Estimates, from a fitted model

For each compound: ML-estimated fundamental band gap [electron volts]; ML-estimated bulk modulus K [GPa]
GaCu2Te3, 0.67 52
Ba2.82Fe0.18HfSb2Se8, 0.89 42.1
HfP1.2V0.8H4O9, 3.48 45.4
Bi2Te1.63S1.37, 0.21 40.4
HgTe4Ga2, 1.30 32.2
Cs2SmAgBr6, 3.79 21.2
Sr2MnCd2Sn2S10, 1.92 47.5
Ca2P2ZnO8, 6.37 78
KOsO3, 0.14 138
Sn0.6N0.4 (#64), 0.77 57
Ca1.94Pb0.06ZnO4, 2.73 110
CsNb3(TeO6)2, 3.49 66
In2(SiN2)3, 3.34 184
CrAsH3O7, 2.72 27.2
Dy0.9As0.1GaO3, 4.94 178
K2Ag2SnS4, 2.55 23.4